Estimates for ideal, clean interfaces

ML-predicted r2SCAN+rVV10 gives Im-3m Li(111) with a P4/nmm ZrS(001) overlayer a W<sub>sep</sub> of 0.93 J/m2.

ML-predicted r2SCAN+rVV10 gives P6/mmm YCu<sub>5</sub>(10-10) with a Cmcm FeAl<sub>6</sub>(001) overlayer a W<sub>sep</sub> of 2.9 J/m2.

ML-predicted r2SCAN+rVV10 gives P-3m1 MgI<sub>2</sub>(01-11) with a P6<sub>3</sub>mc ZnO(10-10) overlayer a W<sub>sep</sub> of 0.92 J/m2.

ML-predicted r2SCAN+rVV10 gives I4/mmm Gd2BiO2(001) on Pnma BaCeO3(010) (remark: this method failed a lab check: work of separation) a W<sub>sep</sub> of 2.22 J/m2.

ML-predicted r2SCAN+rVV10 predicts that Fd-3m Si(111) with a F-43m BAs(111)A overlayer has a W<sub>sep</sub> of 2.49 J/m2.

ML-predicted r2SCAN+rVV10 predicts that Fm-3m InTe(111) with a Pnnm Pd<sub>2</sub>B(101) overlayer has a W<sub>sep</sub> of 1.65 J/m2.

ML-predicted r2SCAN+rVV10 predicts that P2<sub>1</sub>2<sub>1</sub>2<sub>1</sub> BeO<sub>2</sub>H<sub>2</sub>(011) with a Cmcm NbB(001) overlayer (remark: this method failed a lab check: work of separation) has a W<sub>sep</sub> of 1.07 J/m2.

ML-predicted r2SCAN+rVV10 gives P42/nmc HfO2(100) on R-3m RbLaO2(10-14) a W<sub>sep</sub> of 1.89 J/m2.

ML-predicted r2SCAN+rVV10 predicts that Fd-3m YIr2(111) on Cmcm Pd3S(001) has a W<sub>sep</sub> of 3.57 J/m2.

ML-predicted r2SCAN+rVV10 gives P6<sub>3</sub>/mmc Na<sub>3</sub>P(0001) with a Fm-3m Pb(100) overlayer (remark: this method failed a lab check: work of separation) a W<sub>sep</sub> of 0.63 J/m2.

ML-predicted r2SCAN+rVV10 gives Pm-3m YbIn(111) on Pm-3m NbIr3(111) a W<sub>sep</sub> of 3.44 J/m2.

ML-predicted r2SCAN+rVV10 gives P6<sub>3</sub>/mmc Na<sub>3</sub>P(0001) with a Pm-3m VTc(111) overlayer (remark: this method failed a lab check: work of separation) a W<sub>sep</sub> of 1.4 J/m2.

ML-predicted r2SCAN+rVV10 predicts that I4/mmm Na<sub>4</sub>OI<sub>2</sub>(001) with a Fm-3m ThSe(100) overlayer (remark: this method failed a lab check: work of separation) has a W<sub>sep</sub> of 0.2 J/m2.

ML-predicted r2SCAN+rVV10 predicts that P63/mmc InSe(0001) on Fm-3m ZrO2(111) has a W<sub>sep</sub> of 0.27 J/m2.

ML-predicted r2SCAN+rVV10 gives the interface between Ba(110) and TiSi<sub>2</sub>(111) (C54 type) (remark: this method has passed no lab check, and failed one on pairs that react) a W<sub>sep</sub> of 1.8 J/m2.

ML-predicted r2SCAN+rVV10 predicts that Im-3m W(110) with a P4/mmm NbRu(111) overlayer has a W<sub>sep</sub> of 5.27 J/m2.

ML-predicted r2SCAN+rVV10 predicts that C2/m Pt<sub>3</sub>Si(11-1) with a Fm-3m Co<sub>2</sub>FeAl(110) overlayer has a W<sub>sep</sub> of 4 J/m2.

ML-predicted r2SCAN+rVV10 gives P6<sub>3</sub>/mmc Al<sub>5</sub>C<sub>3</sub>N(0001) with a Fm-3m HgF<sub>2</sub>(111) overlayer a W<sub>sep</sub> of 1.97 J/m2.

ML-predicted r2SCAN+rVV10 predicts that Fm-3m SnF<sub>3</sub>(100) with a P-4m2 InGaSb<sub>2</sub>(112) [zincblende (110)] overlayer has a W<sub>sep</sub> of 0.44 J/m2.

ML-predicted r2SCAN+rVV10 gives P-3m1 SnSe<sub>2</sub>(0001) with a Fm-3m HfN(100) overlayer (remark: this method failed a lab check: work of separation) a W<sub>sep</sub> of 1.79 J/m2.

ML-predicted r2SCAN+rVV10 gives Fd-3m Y<sub>2</sub>Ti<sub>2</sub>O<sub>7</sub>(110) with a Fm-3m Au(110) overlayer (remark: this method failed a lab check: work of separation) a W<sub>sep</sub> of 0.71 J/m2.

ML-predicted r2SCAN+rVV10 predicts that P-3m1 HfSe<sub>2</sub>(0001) with a R-3c TeO<sub>3</sub>(0001) overlayer has a W<sub>sep</sub> of 1.16 J/m2.

ML-predicted r2SCAN+rVV10 gives Fm-3m NdTe(100) with a Cmmm Ta<sub>5</sub>B<sub>6</sub>(010) overlayer a W<sub>sep</sub> of 2.45 J/m2.

ML-predicted r2SCAN+rVV10 predicts that R-3 MnTiO<sub>3</sub>(10-14) with a P6<sub>3</sub>/mmc Ti(0001) overlayer (remark: this method failed a lab check: work of separation) has a W<sub>sep</sub> of 3.28 J/m2.